Approximate values: calculated results with some random noise added.

Question: For Ti-site Nb adjacent to a H interstitial defect in rutile (titanium(IV) oxide) (remark: sensitive to the host's soft mode), what is the binding energy (positive if they attract) (between neutral defects) in approximate HSE06 hybrid DFT? Answer: 0.25 eV.
Next is Al-site Be adjacent to Al-site Be in aluminium nitride, where approximate HSE06 hybrid DFT puts the binding energy (positive if they attract) (between neutral defects) at 0.3 eV.
The approximate HSE06 hybrid DFT number for the binding energy (positive if they attract) (between neutral defects) of Si-site P adjacent to a H interstitial defect in zinc-blende SiGe (chemically ordered alloy) (remark: P_Si(+1) can rearrange into a lower defect) is about 1.32 eV.
With the approximate HSE06 hybrid DFT functional, the binding energy (positive if they attract) (between neutral defects) for Si-site Ga adjacent to an O interstitial defect in 4H-carborundum works out to about 0.5 eV.
Approximate HSE06 hybrid DFT puts the binding energy (positive if they attract) (between neutral defects) for Al on Sn's site next to In on Sn's site in rutile SnO2 (P42/mnm) at 0.9 eV.
In this work, the binding energy (positive if they attract) (between neutral defects) for S-site C adjacent to Mo-site Nb in 2H-moly disulfide at the approximate HSE06 hybrid DFT level is -0.20 eV.
For reference, the approximate HSE06 hybrid DFT binding energy (positive if they attract) (between neutral defects) for a substitutional C impurity adjacent to a substitutional P impurity in germanium is -1.01 eV.
System: Zn-site Al adjacent to a Zn-site vacancy in zinc telluride; functional: approximate HSE06 hybrid DFT; binding energy (positive if they attract) (between neutral defects): 2.52 eV.
For Al-site Mg adjacent to N-site S in aluminium nitride, the binding energy (positive if they attract) (between neutral defects) expected from approximate HSE06 hybrid DFT is 5.6 eV.
The approximate HSE06 hybrid DFT number for the binding energy (positive if they attract) (between neutral defects) of O-site F adjacent to O-site F in indium gallium zinc oxide (P2/m, chemically ordered alloy) is -0.75 eV.
The value we adopt for the approximate HSE06 hybrid DFT binding energy (positive if they attract) (between neutral defects) of Ti-site Mg adjacent to Ti-site Mg in anatase titanium(IV) oxide (remark: the host may rearrange around Mg_Ti–Mg_Ti(0)) is about 0.88 eV.
At the approximate HSE06 hybrid DFT level, the binding energy (positive if they attract) (between neutral defects) for Y on Hf's site next to a vacancy of O in HfO2 (Pca21) is about 3.53 eV.
For a H interstitial defect adjacent to a H interstitial defect in 2H-moly disulfide (P63/mmc), we find the approximate HSE06 hybrid DFT binding energy (positive if they attract) (between neutral defects) to be about 1.77 eV.
The approximate HSE06 hybrid DFT number for the binding energy (positive if they attract) (between neutral defects) of Cl on Se's site next to Cl on Se's site in zinc-blende ZnSe (F-43m) (remark: the host may rearrange around Cl_Se–Cl_Se(0)) is about 0.5 eV.
If you need the binding energy (positive if they attract) (between neutral defects) for Ge-site P adjacent to a Ge-site vacancy in α-quartz germanium(IV) oxide (P3121) (remark: the host may rearrange around P_Ge–v_Ge(0); P_Ge–v_Ge can rearrange into a lower defect; v_Ge can rearrange into a lower defect), approximate HSE06 hybrid DFT gives about 3.72 eV.
Based on approximate HSE06 hybrid DFT, the binding energy (positive if they attract) (between neutral defects) for Hf-site Lu adjacent to O-site S in monoclinic hafnium(IV) oxide (P21/c) (remark: a level of Lu_Hf–S_O may be missing) is estimated at about 1.11 eV.
